Neural-network predictions (not first-principles results):

- Y3BiS6 (C2/c), (001) surface: ML-r2SCAN valence band maximum below the vacuum level 5.8 eV
- triclinic Fe3CoBi12O24 (P-1), (101) surface plane: ML-r2SCAN valence band maximum below the vacuum level 4.8 eV
- cubic Na3V2InSe7 (P2_13), (210) surface plane: ML-r2SCAN+rVV10 valence band maximum below the vacuum level 4.9 eV
- monoclinic Ag2BeSnS4 (Pc), (010) surface plane: ML-r2SCAN+rVV10 valence band maximum below the vacuum level 6.2 eV
- In2NbO5 (Pc), (110) surface: ML-r2SCAN+rVV10 valence band maximum below the vacuum level 5.5 eV
- monoclinic Cs4GeO3(NH2)2 (P2_1/c), (011) surface plane: ML-r2SCAN valence band maximum below the vacuum level 3.0 eV
- hexagonal Ac2HfB12H24 (P6_3/m), (10-10) surface plane: ML-r2SCAN+rVV10 valence band maximum below the vacuum level 3.9 eV
- monoclinic Sr2InRuO6 (P2_1/c), (100) surface plane: ML-r2SCAN valence band maximum below the vacuum level 5.4 eV
- orthorhombic Sr2LaMoO5N (Cmc2_1), (310) surface plane: ML-r2SCAN valence band maximum below the vacuum level 4.6 eV
- monoclinic Ra3Ga2Ge4O14 (C2), (100) surface plane: ML-r2SCAN valence band maximum below the vacuum level 5.2 eV
- orthorhombic Li2PdF5 (Cmcm), (112) surface plane: ML-r2SCAN valence band maximum below the vacuum level 7.4 eV
- Li2CdCl4 (Cmmm), (201) surface: ML-r2SCAN+rVV10 valence band maximum below the vacuum level 7.6 eV
- tetragonal Ca2CdO3 (I4/mmm), (112) surface plane: ML-r2SCAN valence band maximum below the vacuum level 4.2 eV
- trigonal Sr3Al3Si2SbO14 (P321), (11-21) surface plane: ML-r2SCAN valence band maximum below the vacuum level 5.8 eV
- monoclinic Cu2GeO5 (C2/c), (20-1) surface plane: ML-r2SCAN valence band maximum below the vacuum level 7.0 eV
- Bi2O3 (I41md), (100) surface: ML-r2SCAN valence band maximum below the vacuum level 5.1 eV